orthorhombic KCuO2(010)/rhombohedral Ba3As2O8(0001) heterostructure by ML-r²SCAN+rVV10 with HSE06 band edges -> conduction offset (film less substrate) -2.81 eV
P-3m1 BaMg2Bi2(10-11) on Cmcm La3TaO7(110) by ML-r²SCAN+rVV10 with HSE06 band edges -> conduction offset (film less substrate) -0.65 eV
tetragonal CuGaS2(103)/high-temperature hexagonal BaAl2O4(0001) heterostructure by ML-r²SCAN+rVV10 with HSE06 band edges -> conduction offset (film less substrate) -0.90 eV
anosovite-type Ta3N5(001)/cubic BaSnO3(110) heterostructure by ML-r²SCAN+rVV10 with HSE06 band edges -> conduction offset (film less substrate) 1.69 eV
monoclinic Bi2Se3O10(100)/cubic CaF2(110) heterostructure by ML-r²SCAN+rVV10 with HSE06 band edges -> conduction offset (film less substrate) -3.39 eV
spinel ZnRh2O4(110)/orthorhombic Ag2O3(110) heterostructure by ML-r²SCAN+rVV10 with HSE06 band edges -> conduction offset (film less substrate) 1.59 eV
trigonal SrZn2P2(0001)/rhombohedral Bi2Te3(0001) heterostructure by ML-r²SCAN+rVV10 with HSE06 band edges -> conduction offset (film less substrate) 1.93 eV
cubic SrN2O6(110)/tetragonal SnO2(100) heterostructure by ML-r²SCAN+rVV10 with HSE06 band edges -> conduction offset (film less substrate) 2.33 eV
R-3m MgAl2Se4(0001) on Fm-3m Be2C(111) by ML-r²SCAN+rVV10 with HSE06 band edges -> conduction offset (film less substrate) -1.54 eV
F-43m BN(110) on Fd-3m Si(100) by ML-r²SCAN+rVV10 with HSE06 band edges -> conduction offset (film less substrate) 1.90 eV
rhombohedral Ga3PO7(11-20)/cubic C(110) heterostructure by ML-r²SCAN+rVV10 with HSE06 band edges -> conduction offset (film less substrate) -1.87 eV
GaSe(0001) (P63/mmc)/rhombohedral Al2O3(01-12) heterostructure, fit 2 by ML-r²SCAN+rVV10 with HSE06 band edges -> conduction offset (film less substrate) -4.00 eV
hexagonal Sr3GaN3(0001)/α-B6O(10-11) heterostructure by ML-r²SCAN+rVV10 with HSE06 band edges -> conduction offset (film less substrate) -1.70 eV
P63/mmc GaS(0001) on I4/mcm TlInTe2(100) by ML-r²SCAN+rVV10 with HSE06 band edges -> conduction offset (film less substrate) 0.85 eV
trigonal CaI2(0001)/hexagonal CdS(10-10) heterostructure by ML-r²SCAN+rVV10 with HSE06 band edges -> conduction offset (film less substrate) 1.62 eV
orthorhombic CaCl2(010)/orthorhombic SnS(100) heterostructure by ML-r²SCAN+rVV10 with HSE06 band edges -> conduction offset (film less substrate) 2.28 eV
rhombohedral RbLuO2(10-14)/chalcopyrite CuAlTe2(110) heterostructure by ML-r²SCAN+rVV10 with HSE06 band edges -> conduction offset (film less substrate) 1.44 eV
tetragonal MnO2(110)/hexagonal MoTe2(0001) heterostructure by ML-r²SCAN+rVV10 with HSE06 band edges -> conduction offset (film less substrate) -0.67 eV
orthorhombic YAlO3(100)/foordite SnNb2O6(100) heterostructure by ML-r²SCAN+rVV10 with HSE06 band edges -> conduction offset (film less substrate) 2.77 eV
half-Heusler ZrCoBi(110)/cubic C(100) heterostructure by ML-r²SCAN+rVV10 with HSE06 band edges -> conduction offset (film less substrate) -3.60 eV
rhombohedral RbHoS2(10-14)/cubic Ge(111) heterostructure by ML-r²SCAN+rVV10 with HSE06 band edges (remark: 4f levels left out) -> conduction offset (film less substrate) 0.28 eV
rhombohedral MnTiO3(10-14)/monoclinic La2SiO5(10-1) heterostructure by ML-r²SCAN+rVV10 with HSE06 band edges -> conduction offset (film less substrate) -1.69 eV
P42/nmc ZrO2(001) on Pnma TcP3(100) by ML-r²SCAN+rVV10 with HSE06 band edges -> conduction offset (film less substrate) 1.06 eV
cubic Sc2O3(110)/antifluorite K2S(110) heterostructure by ML-r²SCAN+rVV10 with HSE06 band edges -> conduction offset (film less substrate) 0.85 eV